Properties predicted by machine learning for possibly hypothetical materials (not first-principles results).

Compound, Space group, Theory, Lightness (L*)
V5Ru6In, Immm, ML-r2SCAN meta-GGA, 83
Ba9 Ga3 Pb1, #26, ML-r2SCAN meta-GGA, 76
Ag1 Mo1 Yb2, #123, ML-r2SCAN meta-GGA, 80
Pd1 Pt1 Zr6, #200, ML-r2SCAN meta-GGA, 86
La2CaPdPt6C2, R-3m, ML-r2SCAN meta-GGA, 77
Au1 B1 Ni1 Pt1, #160, ML-r2SCAN meta-GGA, 79
Mg2InPd, P21/m, ML-r2SCAN meta-GGA, 87
Au1 Ba2 Ga1, #38, ML-r2SCAN meta-GGA, 73
Ca1 Cu2 In1, #225, ML-r2SCAN meta-GGA, 90
Pd1 Sc3 Ti2, #123, ML-r2SCAN meta-GGA, 77
B12 Ca1 Sr1, #123, ML-r2SCAN meta-GGA, 62
As1 Au1 La2, #40, ML-r2SCAN meta-GGA, 67